{"formula": "a-Al0.9Y0.1O1.5/InGaAs2 insulator-semiconductor interface", "xc": "ML-r2SCAN with hybrid band edges", "remark": "a learned potential made the glass; this method failed a lab check", "band offset CBM(Al0.9Y0.1O1.5) − CBM(InGaAs2) [eV]": 3.01}
{"formula": "a-Gd0.9Nb0.1O1.6/single-layer MoTe2 insulator-semiconductor interface", "xc": "ML-r2SCAN with hybrid band edges", "remark": "a learned potential made the glass; this method failed a lab check", "band offset CBM(Gd0.9Nb0.1O1.6) − CBM(MoTe2) [eV]": 2.59}
{"formula": "amorphous Er0.8Si0.2O0.97N0.42 on GaN", "xc": "ML-r2SCAN with hybrid band edges", "remark": "a learned potential made the glass; this method failed a lab check; 4f levels left out", "band offset CBM(Er0.8Si0.2O0.97N0.42) − CBM(GaN) [eV]": 1.41}
{"formula": "a-Al0.6Si0.4O1.7/4H-SiC insulator-semiconductor interface", "xc": "ML-r2SCAN with hybrid band edges", "remark": "a learned potential made the glass; this method failed a lab check", "band offset CBM(Al0.6Si0.4O1.7) − CBM(4H-SiC) [eV]": 1.69}
{"formula": "a-Ga0.8Ti0.2O1.6/InAlAs2 insulator-semiconductor interface", "xc": "ML-r2SCAN with hybrid band edges", "remark": "a learned potential made the glass; this method failed a lab check", "band offset CBM(Ga0.8Ti0.2O1.6) − CBM(InAlAs2) [eV]": 0.38}
{"formula": "a-Nb0.7Si0.3O2.35/single-layer MoTe2 insulator-semiconductor interface", "xc": "ML-r2SCAN with hybrid band edges", "remark": "a learned potential made the glass; this method failed a lab check", "band offset CBM(Nb0.7Si0.3O2.35) − CBM(MoTe2) [eV]": -0.12}
{"formula": "a-Ta0.7Al0.3O2.2/InP insulator-semiconductor interface", "xc": "ML-r2SCAN with hybrid band edges", "remark": "a learned potential made the glass; this method failed a lab check", "band offset CBM(Ta0.7Al0.3O2.2) − CBM(InP) [eV]": 2.15}
{"formula": "a-Ti0.8Zr0.2O2/Ga2AsP insulator-semiconductor interface", "xc": "ML-r2SCAN with hybrid band edges", "remark": "a learned potential made the glass; this method failed a lab check", "band offset CBM(Ti0.8Zr0.2O2) − CBM(Ga2AsP) [eV]": 0.27}
{"formula": "a-Si0.7Zr0.3O2/InGaSb2 insulator-semiconductor interface", "xc": "ML-r2SCAN with hybrid band edges", "remark": "a learned potential made the glass; this method failed a lab check", "band offset CBM(Si0.7Zr0.3O2) − CBM(InGaSb2) [eV]": 3.84}
{"formula": "a-Si0.7Mg0.3O1.7/InP insulator-semiconductor interface", "xc": "ML-r2SCAN with hybrid band edges", "remark": "a learned potential made the glass; this method failed a lab check", "band offset CBM(Si0.7Mg0.3O1.7) − CBM(InP) [eV]": 3.87}
{"formula": "a-Am0.9Al0.1O1.5/GaN insulator-semiconductor interface", "xc": "ML-r2SCAN with hybrid band edges", "remark": "a learned potential made the glass; this method failed a lab check", "band offset CBM(Am0.9Al0.1O1.5) − CBM(GaN) [eV]": 1.28}
{"formula": "a-Nb0.9Al0.1O2.4/single-layer MoTe2 insulator-semiconductor interface", "xc": "ML-r2SCAN with hybrid band edges", "remark": "a learned potential made the glass; this method failed a lab check", "band offset CBM(Nb0.9Al0.1O2.4) − CBM(MoTe2) [eV]": -0.22}